Approximate values: calculated results with some random noise added.

Within approximate DFT-HSE06, the pairing energy for neutral pair from neutral constituents (positive means attraction) for As on Si's site next to Se on Si's site in diamond cubic Si (Fd-3m) comes to 1.02 eV.
Our approximate DFT-HSE06 estimate of the pairing energy for neutral pair from neutral constituents (positive means attraction) for V_Mg-V_Mg in rocksalt MgO (remark: v_Mg–v_Mg(0) can rearrange into a lower defect; the host may rearrange around v_Mg–v_Mg(0)) is 1.4 eV.
For the pairing energy for neutral pair from neutral constituents (positive means attraction) of La_Zr-N_O in baddeleyite (ZrO₂), approximate DFT-HSE06 yields about 2.3 eV.
Going by approximate DFT-HSE06, the pairing energy for neutral pair from neutral constituents (positive means attraction) for B_C-F_C in 4H-SiC should be 3.44 eV.
Going by approximate DFT-HSE06, the pairing energy for neutral pair from neutral constituents (positive means attraction) for Ga_Zn-Li_Zn in InGaZnO₄ (P2/m, no. 10, long-range-ordered alloy) should be about 3.25 eV.
We report the approximate DFT-HSE06 pairing energy for neutral pair from neutral constituents (positive means attraction) for Cl_O-Cl_O in wurtzite ZnO (P6₃mc, no. 186) as about -0.32 eV.
For a system consisting of Ga on Si's site next to N on C's site in 4H-SiC (P63mc), the approximate DFT-HSE06 pairing energy for neutral pair from neutral constituents (positive means attraction) is 3.93 eV.
We consider C_Si-C_Si in Si-I, for which the approximate DFT-HSE06 pairing energy for neutral pair from neutral constituents (positive means attraction) is about -1.63 eV.
The short answer is that the approximate DFT-HSE06 pairing energy for neutral pair from neutral constituents (positive means attraction) for C_Al-Cl_O in corundum (Al₂O₃) (remark: C_Al–Cl_O can rearrange into a lower defect) is about 5.2 eV.
